Rough figures, taken from calculations and perturbed at random

{"compound": "InGaZnO4", "space_group": "P2/m", "system": "vacancy of Zn next to interstitial H, an ordered alloy", "method": "approximate HSE06", "remark": "the host may rearrange around v_Zn–H_i(+1); the host may rearrange around v_Zn(0)", "binding energy (positive if they attract) (v_Zn(0) + H_i(+1) → v_Zn–H_i(+1)) [eV]": 1.23}
{"compound": "hafnium oxide (HfO2)", "space_group": "Pca21", "system": "Zr at the Hf position next to Sr at the Hf position", "method": "approximate HSE06", "remark": "the host may rearrange around Sr_Hf–Zr_Hf(+2); the host may rearrange around Sr_Hf(+2)", "binding energy (positive if they attract) (Sr_Hf(+2) + Zr_Hf(0) → Sr_Hf–Zr_Hf(+2)) [eV]": -0.12}